ML-r2SCAN+rVV10 with HSE06 band edges predicts that the BaCu2O2(100) [I4_1/amd]/zinc silicon arsenide (100) [I-42d] heterojunction has a valence offset (film less substrate) of -0.5 eV.
ML-r2SCAN with HSE06 band edges gives antisite As on the Be sublattice (AsBe) in BeSiAs2 [#33] (in the growth limit that most favours this defect) (remark: further charges may be stable) a formation energy with Fermi level in mid gap of 2.2 eV.
ML-DFT (r2SCAN) gives LiCa3NbO6 [#167] a hole mass of 3.2 m_e.
ML-DFT (r2SCAN) gives UAu4Ge2 [#65] a shear modulus of 25 GPa.
ML-DFT (r2SCAN) gives the interface between palladium monogermanide and c-BN(001) an interface energy of 4.8 J/m².
ML-DFT (r2SCAN) gives TiY on amorphous ZrO2 (remark: a learned potential made the glass) a unrelaxed work of separation of 4.6 J/m².
ML-r2SCAN+rVV10 predicts that Rb8Cu2Te3As2Se14 [P21/m] has a mean electron mass of 1.2 m_e.
ML-DFT (r2SCAN) predicts that Pr5GaSi2 [#140] has a shear modulus of 28 GPa.
ML-DFT (r2SCAN) gives Sr2Ca8Si6Sn3P28 [#8] an electronic permittivity by r2SCAN of 9.
ML-DFT (r2SCAN) gives a Mg2Si2P2O11(107) slab [#139] an ionization energy of 7.4 eV.
ML-r2SCAN+rVV10 predicts that glassy GeNaWON (32.4 at.% Ge, 7 at.% Na, 1.6 at.% W, 30.7 at.% O and 28.3 at.% N) (remark: a learned potential made the glass) has a formation energy of -1.1 eV/atom.
ML-DFT (r2SCAN) predicts that a crystalline MoTi gate on a-HfSiO4 (remark: a learned potential made the glass; this method failed a lab check) has an effective work function of 4.1 eV.
ML-DFT (r2SCAN) predicts that the (111) surface of Co2MnAl [Fm-3m] has an adsorption energy of F by r2SCAN of -1.6 eV.
ML-DFT (r2SCAN) predicts that Sn3Hf on amorphous SiO2 (remark: a learned potential made the glass) has a unrelaxed work of separation of 0.1 J/m².
ML-HSE06 + spin-orbit coupling gives In0.0625Al0.1875Ga0.75Sb/InAs on Al0.5625Ga0.4375Sb(001) (remark: this method failed a lab check) an electron barrier from the first layer into the second of -1.0 eV.
ML-r2SCAN+U, with HSE06's ε∞ predicts that Fe(NH3)2PO4 [#14] has a static permittivity of 7.
ML-DFT (r2SCAN) gives CsHf2(PS4)3 [#167] (remark: without LO-TO splitting) a top optical phonon of 606 cm-1.
ML-DFT (r2SCAN) predicts that NaTaS3 [C2/c] (at 300 K) has an isotopically pure lattice thermal conductivity of 1.1 W/(m K).
ML-DFT (r2SCAN) predicts that Zr6CoB18Mo6Os4 [#15] has a plasma frequency of 2.2 eV.
ML-r2SCAN+U predicts that PLiO4 [#187] (for T = 300 K) has an isotopically pure lattice thermal conductivity of 4 W/(m K).
an ML model of a dielectric-dependent hybrid + spin-orbit coupling gives the lead hafnate/PbSn0.25Zr0.75O3 heterojunction on a (001) SrTiO3 substrate (remark: this method failed a lab check) an electron barrier from the first layer into the second of -0.1 eV.
ML-DFT (r2SCAN) gives a Cr2(OH)3Cl3(33-1) slab [#8] a surface energy of 0.3 J/m2.
ML-DFT (r2SCAN) predicts that Sc2VRh5B2 [#127] has an energy of formation of -0.8 eV/atom.
ML-r2SCAN with HSE06 band edges gives Cu on Zr's site in Pb4Zr3TiO12 [Pm] (in the growth that favours it most) (remark: further charges may be stable) a formation energy with Fermi level in mid gap of 0.2 eV.
ML-r2SCAN+rVV10 gives TlNaAs2S4 [#14] an energy of formation of -0.5 eV/atom.
ML-DFT (r2SCAN) gives cobalt in molybdenum at 500 K a free energy of segregation to grain boundaries of -1.1 eV.
ML-HSE06 + spin-orbit coupling predicts that the magnesium sulfide/Cd0.5Hg0.5S heterojunction on a (001) In0.49Ga0.51As substrate (remark: this method failed a lab check) has an electron barrier from the first layer into the second of -1.6 eV.
ML-DFT (r2SCAN) predicts that iron in iridium at 900 K has a free energy of segregation to grain boundaries of -0.1 eV.
ML-r2SCAN+rVV10 predicts that VMo2Te6 [#2] has an energy of formation of -0.3 eV/atom.
ML-r2SCAN+rVV10 predicts that amorphous Sn41Se40Al19 oxide (remark: a learned potential made the glass) has a density of 4.9 g/cm³.
ML-r2SCAN+U predicts that a Cu2TiO4(001) slab [#10] has an ionization energy of 6.4 eV.
ML-r2SCAN+rVV10 with HSE06 band edges predicts that antisite Zn on the Al sublattice (ZnAl) in AgZnAlSe3 [#8] (in the growth limit that most favours this defect) (remark: further charges may be stable) has a formation energy with Fermi level in mid gap of -0.2 eV.